Surrogate-model predictions for possibly hypothetical materials.

largely disordered Cd3Al on a-HfO2, with 4.5 interfacial O atoms per nm²
functional: ML-DFT-r2SCAN
remark: a learned potential made the glass; this method failed a lab check
effective workfunction Φ_eff: 4.18 eV

Mo3V on a-ZrO2
functional: ML-DFT-r2SCAN
remark: a learned potential made the glass; this method failed a lab check
effective workfunction Φ_eff: 3.99 eV

AgRe on a-Al2O3
functional: ML-DFT-r2SCAN
remark: a learned potential made the glass; this method failed a lab check
effective workfunction Φ_eff: 4.04 eV

crystalline Ti3WN4 on amorphous HfO2
functional: ML-DFT-r2SCAN
remark: a learned potential made the glass; this method failed a lab check
effective workfunction Φ_eff: 3.70 eV

crystalline Ta3Y on a-HfO2
functional: ML-DFT-r2SCAN
remark: a learned potential made the glass; this method failed a lab check
effective workfunction Φ_eff: 3.51 eV

Tl3Nb on amorphous HfO2
functional: ML-DFT-r2SCAN
remark: a learned potential made the glass; this method failed a lab check
effective workfunction Φ_eff: 3.87 eV

crystalline TcRh on a-HfSiO4, with 7 interfacial O atoms per nm²
functional: ML-DFT-r2SCAN
remark: a learned potential made the glass; this method failed a lab check
effective workfunction Φ_eff: 5.95 eV

largely disordered Zn3Si on a-ZrO2, with 4.5 interfacial O atoms per nm²
functional: ML-DFT-r2SCAN
remark: a learned potential made the glass; this method failed a lab check
effective workfunction Φ_eff: 4.10 eV